Estimates, from a fitted model

For each compound: ML-estimated highest phonon frequency [cm⁻¹]; ML-estimated volume modulus [GPa]; ML-estimated Young's modulus [GPa]; ML-estimated enthalpy of formation ΔH_f [eV/at.]; ML-estimated fusion temperature [K]
Nb3PtS6: 428, 98, 120, -1.1, 1595
Eu0.4Y0.6PdSb3 (space group No. 63): 209, 77, 84, -0.74, 1211
SrSnGe3C3O15: 1433, 59, 69, -1.9, 1167
Sr2GdFeO5 (space group Ima2): 686, 117, 139, -3.0, 2030
V3BiO9 (space group No. 9): 1006, 60, 75, -2.1, 1074
ZnF1.8H0.2: 1067, 84, 87, -2.4, 1010
NdW3Ag3O12: 923, 88, 82, -2.0, 1224
SrBi: 126, 32.7, 45.7, -0.9, 1368
Yb3Pr3Si2S13: 519, 68, 81, -1.9, 1662
Na3PbCl7: 275, 17.0, 18.5, -1.5, 576
Pb0.48Sn0.52Se: 68.3, 48.3, 64, -0.46, 1172
LaSe4P: 440, 37.0, 41.0, -1.1, 1222
Na5Sc4TlO10: 550, 105, 159, -2.8, 1875
ErNbO4: 816, 180, 173, -3.5, 2079
Ca2CdWO6: 809, 137, 157, -2.6, 2029
KGe3: 280, 30.9, 45.2, -0.15, 753
SmGe12Ru4: 297, 134, 170, -0.33, 1451
BaTiGe2O7: 934, 95, 124, -2.6, 1584
KNi2Ru2: 299, 89, 96, 0.18, 1260
Mg2As1.18P0.82O7: 1186, 109, 150, -2.5, 1495
Ga5Ge6K9O24: 876, 54, 68, -2.2, 1397
AgAlC2 (space group P-6m2): 1275, 120, 148, 0.28, 1471
CsK2(AlF4)3 (space group No. 180): 679, 45.0, 68, -3.7, 1045
V2SiF6: 688, 63, 74, -3.0, 1130
NdGaGe: 247, 81, 121, -0.78, 1528
BaLa2O2Te2: 434, 53, 66, -2.8, 1836
F: 1108, 4.01, 8.9, -0.22, 78.0
ZrPdC2: 982, 203, 222, -0.42, 2039
RbNb(SiO3)3: 1156, 68, 113, -3.0, 1610
CaBe2Sb2: 452, 57, 77, -0.43, 1476
Bi12Fe2W: 158, 51, 52, 0.12, 684
Co1.72Sc1.28SbO6: 729, 178, 206, -2.3, 1948